Machine-learning estimates, not calculations

Compound	Symmetry	Case	Method	Remark	Result
monoclinic HfO2	-	Li_i–Ni_Hf	estimated HSE06	-	binding energy (positive if they attract) (Fermi level at the host's own trapped hole's level) 0.21 eV
sapphire (Al2O3)	-	Zn_Al–S_O	ML-predicted HSE06	-	binding energy (positive if they attract) (Fermi level at mid-gap) 0.35 eV
ZnGaInO4	P2/m	Zr_Zn–Ca_Zn, an ordered alloy	ML-predicted HSE06	-	binding energy (positive if they attract) (Fermi level at mid-gap) 0.14 eV
hexagonal La2O3	-	oxygen-vacancy-assisted migration of oxygen-site iodine, charge state +3	estimated r2SCAN	-	migration barrier 1.36 eV
monoclinic ZrO2	-	V_O–Cu_Zr	ML-estimated HSE06	-	binding energy (positive if they attract) (between neutral defects) 6.76 eV
wurtzite AlN	-	Zn_Al–C_N	ML-predicted HSE06	shallow levels aren't counted	transition level below conduction band (+4/+3) 4.75 eV
anatase (TiO2)	-	Cu_i–Zr_Ti	ML-HSE06	shallow levels aren't counted	transition level above valence band (+2/+1) 2.05 eV
β-SiC	-	defect pair of vanadium at an interstitial site and a carbon-site vacancy	estimated HSE06	-	binding energy (positive if they attract) (v_C(+1) + vanadium_i(+1) → v_C–vanadium_i(+2)) 2.24 eV